an ML model of the study of a defect (r2SCAN, against HSE06's band edges, with one trapped carrier's self-interaction removed) gives interstitial Ni in BP (F-43m) (remark: further charges may be stable) a defect formation energy at mid-gap under the most favorable growth conditions of 3.44 eV.